Estimates for ideal, clean interfaces

With ML-estimated r²SCAN+rVV10, we obtain for a film of Ta$_{4}$N$_{5}$(100) on ScAuSn(110) (remark: this method failed a lab check: work of separation) a work of separation (WoS) of 2.2 J/m2.